Surrogate-model predictions

Compound	Method	Remark	Work of separation per unit area [J/m^2]
Rb2PtCl6(110) with a Rb2SnCl6(110) overlayer	surrogate r2SCAN+rVV10	-	0.37
Fm-3m ZrB12(110) on P63mc MgTe(11-20)	surrogate r2SCAN+rVV10	this method failed a lab check: work of separation	1.24
MgAl2O4(110) with a GaP(110) overlayer	surrogate r2SCAN+rVV10	-	1.19
PtGe2(110) with a CrB4(100) overlayer	surrogate r2SCAN+rVV10	-	3.12